{"compound": "rhombohedral strontium rhodium oxide Sr3Rh4O9", "space_group": "R32", "method": "ML-r²SCAN", "remark": "without LO-TO splitting", "highest zone-center phonon [cm-1]": 629}
{"compound": "Ge/Si0.53125Ge0.46875 on Si0.9375Ge0.0625(001)", "method": "ML-HSE06+SOC", "remark": "this method failed a lab check", "electron barrier from the first layer into the second [eV]": -0.23}